Neural-network predictions for known or invented materials

TbZrO4Cl (C2/m) by ML-r2SCAN meta-GGA -> hole mass 1.84 m_e
amorphous Ga58Ca24Co13Sn5 oxide by ML-r2SCAN+rVV10 (remark: a learned potential made the glass) -> density 4.70 g/cm³
(0001)-oriented SrAlGe surface (P63/mmc) by ML-GGA-PBEsol -> work function 2.52 eV
AlGaN2(0001)–Pd3P interface by ML-r2SCAN with HSE06 band edges (remark: this method failed a lab check) -> electron barrier 1.92 eV
Ge2TeSe (R3m), C-for-Se substitution, under the most favorable growth conditions for the defect by ML-r2SCAN+rVV10 with HSE06 band edges (remark: further charges may be stable) -> formation energy with Fermi level in mid gap 2.60 eV
Sr2Nb2O7 (Cmcm), O vacancy hopping, ion charge: 2, path: the easiest by ML-r2SCAN on a learned potential's paths -> migration barrier 0.78 eV
Ni4GaSn (Pmc21), (210) surface by ML-r2SCAN meta-GGA -> surface energy 1.51 J/m²
interface of Ge0.34375Si0.65625 with Ge0.375Si0.625 on a (001) Si0.5Ge0.5 substrate by ML-HSE06 + spin-orbit coupling (remark: this method failed a lab check) -> hole barrier from the first layer into the second -0.02 eV
YGeTe3 (P21/c) by ML-HSEsol (remark: without LO-TO splitting) -> highest zone-center phonon frequency 264 cm⁻¹
SrCaMg2Ti2O8 (P1), Mg_Ti–Ti_Mg double antisite, charge: 0 by ML-r2SCAN meta-GGA -> energy to exchange two nearby atoms 0.61 eV
CsNaTeP2 (C2) by ML-r2SCAN meta-GGA -> electronic permittivity by r2SCAN 4.98
Sn8S7Se (Ibam) by ML-r2SCAN meta-GGA -> electronic permittivity by r2SCAN 15.5
YFe2H2 (I4/mmm), neutral missing H atom, H-rich regime by ML-r2SCAN meta-GGA -> formation energy 1.22 eV
TaFeRuGe (I-4m2), Ru_Ge–Ge_Ru double antisite, charge: 0 by ML-r2SCAN meta-GGA -> energy to exchange two nearby atoms 1.69 eV
interface of NaTaO3 with NaNb0.5Ta0.5O3 on a (001) LaInO3 substrate by an ML model of a dielectric-dependent hybrid + spin-orbit coupling (remark: this method failed a lab check) -> hole barrier from the first layer into the second -0.09 eV
CeRhSn3 (I4mm) by ML-r2SCAN meta-GGA -> formation energy -0.62 eV per atom